Estimates for ideal, clean interfaces

| Formula | Method | Work of separation W$_{sep}$ [J/m²] |
|---|---|---|
| Fm-3m Cu(111) on Fd-3m PrPt2(100) | estimated r2SCAN+rVV10 | 2.86 |
| cesium germanium iodide (11$\bar{2}$0)/lanthanum yttrium oxide (001) | estimated r2SCAN+rVV10 | 0.44 |